Machine-learning estimates, not calculations

ceria (CeO<sub>2</sub>), V<sub>O</sub>–Be<sub>i</sub> center by ML-hybrid DFT (HSE06) → association energy for V<sub>O</sub> (q = 0) + Be<sub>i</sub> (q = +2) ⇌ (V<sub>O</sub>–Be<sub>i</sub>) (q = +2) (energy cost of separating the pair) 1.16 eV